Machine-learning estimates, not calculations

| Crystal | Method | Work of separation [J/m²] |
|---|---|---|
| cubic lanthanum monoselenide (100) with a tetragonal yttrium disilicide (103) overlayer | surrogate r2SCAN+rVV10 | 1.15 |